Rough figures, taken from calculations and perturbed at random

crystal  symmetry  case  method  donor level (0/1+) above E_v [eV]
hafnium(IV) oxide (HfO₂)  Pca2₁  Si_{Hf}  approximate HSE06 hybrid DFT  0.96